Machine-learning estimates, not calculations

[surrogate r2SCAN+rVV10] Fm-3m La(100) on Cmc21 K2Se3(010) (remark: this method failed a lab check: work of separation): interfacial work of separation = 3 J m⁻²
[surrogate r2SCAN+rVV10] film of Ti5Te4(110) on Sr3GeO(010) (remark: this method failed a lab check: work of separation): interfacial work of separation = 1.1 J m⁻²
[surrogate r2SCAN+rVV10] Pm-3m ScPd3(100) on Im-3m K(100): interfacial work of separation = 1.4 J m⁻²
[surrogate r2SCAN+rVV10] film of PtSe2(0001) on Cu2SiS3(010) (remark: this method failed a lab check: work of separation): interfacial work of separation = 0.3 J m⁻²
[surrogate r2SCAN+rVV10] film of NbAs2(20-1) on Ta2Se(001): interfacial work of separation = 0.6 J m⁻²
[surrogate r2SCAN+rVV10] P63/mmc Zr2InN(10-10) on P213 PtAl(110): interfacial work of separation = 2.5 J m⁻²
[surrogate r2SCAN+rVV10] film of Cu(110) on ZrB2(0001): interfacial work of separation = 3.8 J m⁻²
[surrogate r2SCAN+rVV10] film of PdSi(011) on Ag2BaSnSe4(010) (remark: this method failed a lab check: work of separation): interfacial work of separation = 1 J m⁻²
[surrogate r2SCAN+rVV10] film of TaC(100) on PbBr2(100) (remark: this method failed a lab check: work of separation): interfacial work of separation = 0.6 J m⁻²
[surrogate r2SCAN+rVV10] Fm-3m LaN(100) on Pm-3m SrTiO3(100): interfacial work of separation = 3.6 J m⁻²
[surrogate r2SCAN+rVV10] film of Ti(10-11) on NbRh3(110): interfacial work of separation = 5.6 J m⁻²
[surrogate r2SCAN+rVV10] film of PdAs2(100) on Sr3P4(100) (remark: this method failed a lab check: work of separation): interfacial work of separation = 1.3 J m⁻²
[surrogate r2SCAN+rVV10] film of Ta(110) on LaGa2(10-12): interfacial work of separation = 2.8 J m⁻²
[surrogate r2SCAN+rVV10] film of YAg(100) on PbS(100) (remark: this method failed a lab check: work of separation): interfacial work of separation = 2.1 J m⁻²
[surrogate r2SCAN+rVV10] P4/nmm TaMoN(001) on P-3m1 SrMg2As2(10-11) (remark: this method failed a lab check: work of separation): interfacial work of separation = 0.8 J m⁻²
[surrogate r2SCAN+rVV10] film of ThTe(110) on Ag2GeO3(001) (remark: this method failed a lab check: work of separation): interfacial work of separation = 2.5 J m⁻²